Surrogate-model predictions

- Pmmn Cu3Sn(001)/P6_3/mmc LiO(10-10) stack: estimated r2SCAN+rVV10 (remark: this method failed a lab check: work of separation) work of separation 0.5 J/m²
- TiN(001) on top of Ta2Si(101): estimated r2SCAN+rVV10 (remark: this method has passed no lab check, and failed one on pairs that react) work of separation 3 J/m²
- Sr(111) on top of AlF3(01−12): estimated r2SCAN+rVV10 (remark: this method failed a lab check: a work of adhesion's change between two substrates) work of separation 0.9 J/m²
- F-43m SiC(111)B on P63mc CdBr2(0001): estimated r2SCAN+rVV10 work of separation 0.4 J/m²
- R-3c GaF3(01-12)/P4/nmm Ba2OTe(001) stack: estimated r2SCAN+rVV10 work of separation 0.5 J/m²
- Cmcm LaRh(001)/Pm-3m LaZn(110) stack: estimated r2SCAN+rVV10 work of separation 2 J/m²
- Fm-3m Ni(100)/Fm-3m Th(111) stack: estimated r2SCAN+rVV10 work of separation 4.2 J/m²
- P4_2/mnm SnO2(100)/R-3c IrF3(10-11) stack: estimated r2SCAN+rVV10 work of separation 0.8 J/m²
- P63mc MoN(10-11) on I4/mcm Pt3Ge(112): estimated r2SCAN+rVV10 work of separation 3.2 J/m²
- Pnma TiSi(001) on I4/mmm Mn3Ga(001): estimated r2SCAN+rVV10 work of separation 3.1 J/m²
- I4/mcm CuAl2(101)/R-3m Bi2Te3(0001) stack: estimated r2SCAN+rVV10 (remark: this method failed a lab check: work of separation) work of separation 0.6 J/m²
- Fd-3m NdMg2(110)/F-43m TiNiSn(110) stack: estimated r2SCAN+rVV10 (remark: this method failed a lab check: work of separation) work of separation 2.7 J/m²
- Cmcm ZrGe2(021) on Fm-3m Cu(111): estimated r2SCAN+rVV10 work of separation 2.4 J/m²
- Fddd Ag2SO4(011)/P-4m2 Ga2AsP(112) [zincblende (110)] stack: estimated r2SCAN+rVV10 work of separation 1.3 J/m²
- La(111) on top of quartz-type SiO2(0001): estimated r2SCAN+rVV10 (remark: this method failed a lab check: a work of adhesion's change between two substrates) work of separation 0.4 J/m²
- Im-3m K(110) on P-1 Te3SeO8(001): estimated r2SCAN+rVV10 (remark: this method failed a lab check: work of separation) work of separation 0.9 J/m²